Estimated by a model fitted to DFT

Formula & Theory & Interfacial work of separation [J m-2] \\
\hline
Pm-3m TbMg(100) on Cmcm BaPd(010) & surrogate r2SCAN+rVV10 & 1.3 \\
film of tetragonal Nb4N5(100) on CsCl-type HoHg(100) & surrogate r2SCAN+rVV10 & 3.5 \\
film of CsCl-type NdCd(100) on cubic YH2(111) & surrogate r2SCAN+rVV10 & 1.3 \\
film of hexagonal WN(10-10) on hexagonal HfB2(11-20) & surrogate r2SCAN+rVV10 & 2.4 \\